Estimates for ideal, clean interfaces

Cmcm CaTi2O4(001) on Fm-3m NiSi2(110) by ML-r2SCAN+rVV10 -> work of separation per unit area 1.7 J m-2
P6/mmm LaGa2(10-11) on Fm-3m TbAs(100) by ML-r2SCAN+rVV10 -> work of separation per unit area 1.3 J m-2
Na2O(110)/cubic LaAlO3(110) interface by ML-r2SCAN+rVV10 -> work of separation per unit area 1.6 J m-2
P6/mmm YGa2(10-11) on R-3m RbTmO2(10-11) by ML-r2SCAN+rVV10 (remark: this method failed a lab check: work of separation) -> work of separation per unit area 0.7 J m-2
Pb(111)/olivine-type BeAl2O4(101) interface by ML-r2SCAN+rVV10 (remark: this method failed a lab check: a work of adhesion's change between two substrates) -> interface separation energy 0.7 J m-2
La(001)/antifluorite-type Li2O(110) interface by ML-r2SCAN+rVV10 (remark: this method failed a lab check: a work of adhesion's change between two substrates) -> interface separation energy 0.9 J m-2
Pm-3m PdCu3(100) on P4/mbm Nb3Si2(110) by ML-r2SCAN+rVV10 -> work of separation per unit area 3.9 J m-2
Ru2Si(100)/Nb(110) interface by ML-r2SCAN+rVV10 -> work of separation per unit area 5.5 J m-2
Pt(111)/NiB(110) interface by ML-r2SCAN+rVV10 -> work of separation per unit area 3.6 J m-2
Fm-3m Ir(111) on P6/mmm ScB2(11-20) by ML-r2SCAN+rVV10 -> work of separation per unit area 5.1 J m-2
I-42d ZnCN2(110) on Cmcm KCuO2(110) by ML-r2SCAN+rVV10 -> work of separation per unit area 0.5 J m-2
Bi4Se3(0001)/V3B4(001) interface by ML-r2SCAN+rVV10 -> work of separation per unit area 2.2 J m-2
Mo3Si(100)/BaTe2(101) interface by ML-r2SCAN+rVV10 (remark: this method failed a lab check: work of separation) -> work of separation per unit area 2.3 J m-2
MgI2(0001)/Bi2O2Te(112) interface by ML-r2SCAN+rVV10 -> work of separation per unit area 0.2 J m-2
In(110)/HgCdTe2(100) [zincblende (110)] interface by ML-r2SCAN+rVV10 (remark: this method failed a lab check: work of separation) -> work of separation per unit area 0.6 J m-2
Pt(111) on PbO(001) (litharge structure) by ML-r2SCAN+rVV10 (remark: this method failed a lab check: a work of adhesion's change between two substrates) -> interface separation energy 1.2 J m-2